{"compound": "a-Sc₂O₃ gate dielectric on InGaP₂", "method": "ML-r2SCAN with hybrid band edges", "remark": "a learned potential made the glass; this method failed a lab check", "electron barrier [eV]": 1.85}
{"compound": "a-Zn₀.₆Tm₀.₄O₁.₂ gate dielectric on GaN", "method": "ML-r2SCAN with hybrid band edges", "remark": "a learned potential made the glass; this method failed a lab check; 4f levels left out", "electron barrier [eV]": 0.14}
{"compound": "a-P₀.₈Sc₀.₂O₂.₃ gate dielectric on InAs", "method": "ML-r2SCAN with hybrid band edges", "remark": "a learned potential made the glass; this method failed a lab check", "electron barrier [eV]": 5.11}
{"compound": "a-Si₀.₆Sn₀.₄O₂ gate dielectric on InP", "method": "ML-r2SCAN with hybrid band edges", "remark": "a learned potential made the glass; this method failed a lab check", "electron barrier [eV]": 1.40}
{"compound": "a-Al₀.₅Si₀.₅O₁.₀₇N₀.₄₆ gate dielectric on GaN", "method": "ML-r2SCAN with hybrid band edges", "remark": "a learned potential made the glass; this method failed a lab check", "electron barrier [eV]": 2.92}
{"compound": "a-Sn₀.₆Hf₀.₄O₂ gate dielectric on SiGe", "method": "ML-r2SCAN with hybrid band edges", "remark": "a learned potential made the glass; this method failed a lab check", "electron barrier [eV]": -0.12}
{"compound": "amorphous Y0.6Al0.4O1.5 on monolayer WSe2", "method": "ML-r2SCAN with hybrid band edges", "remark": "a learned potential made the glass; this method failed a lab check", "electron barrier [eV]": 2.44}
{"compound": "a-Ba₀.₆La₀.₄O₁.₂ gate dielectric on 4H-SiC", "method": "ML-r2SCAN with hybrid band edges", "remark": "a learned potential made the glass; this method failed a lab check", "electron barrier [eV]": -0.39}
{"compound": "a-Zr₀.₆Ti₀.₄O₂ gate dielectric on single-layer WS₂", "method": "ML-r2SCAN with hybrid band edges", "remark": "a learned potential made the glass; this method failed a lab check", "electron barrier [eV]": 0.71}
{"compound": "a-Be₀.₅Hf₀.₅O₀.₉₁N₀.₃₉ gate dielectric on 4H-SiC", "method": "ML-r2SCAN with hybrid band edges", "remark": "a learned potential made the glass; this method failed a lab check", "electron barrier [eV]": 0.54}
{"compound": "a-Y₀.₅Ta₀.₅O₁.₂₂N₀.₅₂ gate dielectric on GaSb", "method": "ML-r2SCAN with hybrid band edges", "remark": "a learned potential made the glass; this method failed a lab check", "electron barrier [eV]": 1.38}
{"compound": "a-Tm₀.₇B₀.₃O₁.₅ gate dielectric on 4H-SiC", "method": "ML-r2SCAN with hybrid band edges", "remark": "a learned potential made the glass; this method failed a lab check; 4f levels left out", "electron barrier [eV]": 0.84}
{"compound": "amorphous Ge0.9La0.1S1.42N0.35 on Ge", "method": "ML-r2SCAN with hybrid band edges", "remark": "a learned potential made the glass; this method failed a lab check", "electron barrier [eV]": 1.62}
{"compound": "a-Ga₂O₃ gate dielectric on single-layer MoSe₂", "method": "ML-r2SCAN with hybrid band edges", "remark": "a learned potential made the glass; this method failed a lab check", "electron barrier [eV]": -0.31}
{"compound": "amorphous Dy2O3 on InAs", "method": "ML-r2SCAN with hybrid band edges", "remark": "a learned potential made the glass; this method failed a lab check; 4f levels left out", "electron barrier [eV]": 2.97}
{"compound": "a-Si₀.₆Ga₀.₄O₁.₈ gate dielectric on single-layer MoTe₂", "method": "ML-r2SCAN with hybrid band edges", "remark": "a learned potential made the glass; this method failed a lab check", "electron barrier [eV]": 0.92}
{"compound": "amorphous Sm0.9Zr0.1O1.55 on monolayer WS2", "method": "ML-r2SCAN with hybrid band edges", "remark": "a learned potential made the glass; this method failed a lab check; 4f levels left out", "electron barrier [eV]": 2.94}
{"compound": "a-Hf₀.₇Lu₀.₃O₁.₈₅ gate dielectric on GaN", "method": "ML-r2SCAN with hybrid band edges", "remark": "a learned potential made the glass; this method failed a lab check", "electron barrier [eV]": 1.81}
{"compound": "amorphous Ge0.9Al0.1O1.95 on GaN", "method": "ML-r2SCAN with hybrid band edges", "remark": "a learned potential made the glass; this method failed a lab check", "electron barrier [eV]": 1.10}
{"compound": "amorphous Al0.9Ca0.1O1.45 on 4H-SiC", "method": "ML-r2SCAN with hybrid band edges", "remark": "a learned potential made the glass; this method failed a lab check", "electron barrier [eV]": 0.91}
{"compound": "amorphous Sr2Y2O5 on GaSb", "method": "ML-r2SCAN with hybrid band edges", "remark": "a learned potential made the glass; this method failed a lab check", "electron barrier [eV]": 1.77}
{"compound": "a-TbO₁.₀₉N₀.₂₇ gate dielectric on 4H-SiC", "method": "ML-r2SCAN with hybrid band edges", "remark": "a learned potential made the glass; this method failed a lab check; 4f levels left out", "electron barrier [eV]": -0.31}
{"compound": "a-LaO₁.₂₉N₀.₁₄ gate dielectric on Si₃Ge", "method": "ML-r2SCAN with hybrid band edges", "remark": "a learned potential made the glass; this method failed a lab check", "electron barrier [eV]": 1.51}
{"compound": "amorphous La0.7Pd0.3O1.41N0.16 on 4H-SiC", "method": "ML-r2SCAN with hybrid band edges", "remark": "a learned potential made the glass; this method failed a lab check", "electron barrier [eV]": -0.29}
{"compound": "a-Ge₀.₆Zn₀.₄O₁.₆ gate dielectric on 4H-SiC", "method": "ML-r2SCAN with hybrid band edges", "remark": "a learned potential made the glass; this method failed a lab check", "electron barrier [eV]": -0.60}
{"compound": "a-Ta₀.₉Ga₀.₁O₂.₄ gate dielectric on GaN", "method": "ML-r2SCAN with hybrid band edges", "remark": "a learned potential made the glass; this method failed a lab check", "electron barrier [eV]": 1.31}
{"compound": "a-Ga₀.₉Zn₀.₁O₁.₄₅ gate dielectric on 4H-SiC", "method": "ML-r2SCAN with hybrid band edges", "remark": "a learned potential made the glass; this method failed a lab check", "electron barrier [eV]": -1.11}
{"compound": "a-Hf₀.₆Sc₀.₄O₁.₈ gate dielectric on single-layer WS₂", "method": "ML-r2SCAN with hybrid band edges", "remark": "a learned potential made the glass; this method failed a lab check", "electron barrier [eV]": 2.11}
{"compound": "a-Sn₀.₆Si₀.₄O₂ gate dielectric on GaN", "method": "ML-r2SCAN with hybrid band edges", "remark": "a learned potential made the glass; this method failed a lab check", "electron barrier [eV]": -0.09}
{"compound": "a-Al₀.₈Sn₀.₂O₁.₆ gate dielectric on GaP", "method": "ML-r2SCAN with hybrid band edges", "remark": "a learned potential made the glass; this method failed a lab check", "electron barrier [eV]": 0.31}
{"compound": "a-Mg₀.₆Zr₀.₄O₁.₄ gate dielectric on Ga₂AsSb", "method": "ML-r2SCAN with hybrid band edges", "remark": "a learned potential made the glass; this method failed a lab check", "electron barrier [eV]": 2.40}
{"compound": "a-La₀.₆Ga₀.₄O₁.₅ gate dielectric on GaN", "method": "ML-r2SCAN with hybrid band edges", "remark": "a learned potential made the glass; this method failed a lab check", "electron barrier [eV]": 1.44}